Estimates for ideal, clean interfaces

formula, functional, remark, work of separation [J/m²]
Sr(001) on TiSi2(001) (C54 structure), estimated r²SCAN+rVV10, "this method has passed no lab check, and failed one on pairs that react", 1.44
Cu2WS4 (001) [I-42m] on top of NaLuS2 (10-14) [R-3m], estimated r²SCAN+rVV10, -, 0.42
Co2Si (101) [Pnma] on top of SiO2 (110) [I-42d], estimated r²SCAN+rVV10, this method failed a lab check: work of separation, 1.86
Sr3P2O8 (0001) [R-3m] on top of CdTe (111)B [F-43m], estimated r²SCAN+rVV10, -, 0.52
MoO2 (100) [P21/c] on top of GaF3 (0001) [R-3c], estimated r²SCAN+rVV10, this method failed a lab check: work of separation, 1.32
I4/mmm NbPd3(112) on R-3m Ba3P2O8(0001), estimated r²SCAN+rVV10, this method failed a lab check: work of separation, 0.82
F-43m ScAuSn(100) on P4/nmm BaHCl(001), estimated r²SCAN+rVV10, -, 0.69
Na2PtO2 (011) [Immm] on top of Bi2O2Te (101) [I4/mmm], estimated r²SCAN+rVV10, -, 0.63
Cd (0001) [P63/mmc] on top of Ba2TiO4 (010) [P21/c], estimated r²SCAN+rVV10, this method failed a lab check: work of separation, 0.6
TaSi2 (10-10) [P6422] on top of TiAl (110) [P4/mmm], estimated r²SCAN+rVV10, -, 3.4
I41/amd Mo2N(101) on P42/mnm V8N(100), estimated r²SCAN+rVV10, -, 5.56
YB6 (110) [Pm-3m] on top of Ba2NF (10-14) [R-3m], estimated r²SCAN+rVV10, this method failed a lab check: work of separation, 2.5